compound; space group; method; result
Sr2NiGe3WN8; I4/mmm; ML-r2SCAN meta-GGA; hole mass (in the ab plane) 3.5 m_e
Y₂MnSi₂; C2/m, no. 12; ML-r2SCAN meta-GGA; elastic constant (C66) 78.5 GPa
La3InO; C2/m; ML-r2SCAN+rVV10; interband ε2 (5 eV) 5.35
LaMg₁₄Ni; Amm2, no. 38; ML-r2SCAN meta-GGA; resistivity times mean free path 21.7 ×10⁻¹⁶ Ω m²
RbSrSb₃Se₅O₂; P-1, no. 2; ML-r2SCAN with spin–orbit coupling; valence spin splitting coefficient α 0.0000 eV Å
Na₆NiH₈; R3m, no. 160; ML-r2SCAN shifted to the HSE06 gap; estimated onset above band gap 0.229 eV
Bi₂Te₂Se; R3m, no. 160; ML-HSE06 hybrid DFT; electronic polarisability 34.6 Å³ per formula unit
titanium pyrophosphate; Pa-3, no. 205; ML-r2SCAN meta-GGA; gap slope with pressure 53 meV/GPa
SrCaAs₂O₇; P-1, no. 2; ML-HSE06 hybrid DFT; refractive index 1.69
Ta₃Ti₂CoGe₃; Ia-3, no. 206; ML-r2SCAN meta-GGA; least unscreened plasma energy over polarisations 1.94 eV
RbIn₅S₈; C2/m, no. 12; ML-r2SCAN shifted to the HSE06 gap; birefringence at 589 nm 0.066
K7Tb4Eu7Se17; P-6; ML-r2SCAN+rVV10; interband ε2 (1 eV) 1.43